Machine-learned estimates follow: all values approximate what the named method would give, and none is a calculation or measurement. Some random noise has been added.

The entry for an extra Nb atom between lattice sites added to a single Zn4V defect in Si (remark: all defects neutral) records the ML-predicted HSE06 interstitial trapping energy as 2.2 eV.
The short answer is that the ML-predicted HSE06 incremental interstitial binding energy for the Bi3V cluster in Si (Fd-3m) after capturing Zr at an interstitial site (remark: all defects neutral) is 1.7 eV.
For the nearest-neighbour configuration of an extra Co atom between lattice sites and the Mg-on-Ge substitution in Ge (remark: all defects neutral), the ML-predicted HSE06 pairwise binding energy is about 1.85 eV.
For an interstitial Zn atom and Cl occupying one Ge site on neighbouring sites in germanium, the neutral-state binding energy expected from ML-predicted HSE06 is 2.26 eV.
